Machine-learning estimates, not calculations

Within ML-estimated r²SCAN+rVV10, a film of hexagonal NbN (10-10) on AlB2-type YSi2 (11-20) is found to have an ideal work of separation (W_sep) of 1.6 J/m^2.

Pmmn TaNi3(010) on Pmmn Cu3Al(100) was studied in ML-estimated r²SCAN+rVV10, where its ideal work of separation (W_sep) equals 4 J/m^2.

Within ML-estimated r²SCAN+rVV10, P63/mmc Ru(10-11) on Pnma SrCO3(101) (remark: this method failed a lab check: work of separation) is found to have an ideal work of separation (W_sep) of 0.8 J/m^2.

Within ML-estimated r²SCAN+rVV10, I4/mcm W2B(101) on Pm-3m ErMg(100) is found to have an ideal work of separation (W_sep) of 3.7 J/m^2.

Within ML-estimated r²SCAN+rVV10, a film of mullite-type Bi2Al4O9 (100) on tetragonal CuGaS2 (101) is found to have an ideal work of separation (W_sep) of 0.7 J/m^2.

a film of cubic ZrRu (100) on β′-TaRu (111) was studied in ML-estimated r²SCAN+rVV10, where its ideal work of separation (W_sep) equals 5.5 J/m^2.

Within ML-estimated r²SCAN+rVV10, a film of tetragonal TiAl (101) on β-Mo2N (001) is found to have an ideal work of separation (W_sep) of 3.6 J/m^2.

a film of cubic Ca3SnO (100) on trigonal BaMg2Bi2 (10-11) was studied in ML-estimated r²SCAN+rVV10, where its ideal work of separation (W_sep) equals 0.9 J/m^2.